- HfPd5Bi (No. 123): ML-DFT (r2SCAN) Debye temperature 247 K
- Zr3MnAl3Ga2 (No. 189): ML-DFT (r2SCAN) volume dependence of the magnetic moment, ∂ln m/∂ln V 2.2
- ScCr2Ga4 (No. 187): ML-DFT (r2SCAN) speed of sound (transverse waves) 3.1 km/s
- K2NiO4 (No. 62): ML-r²SCAN+U bulk modulus −V(∂P/∂V) 31 GPa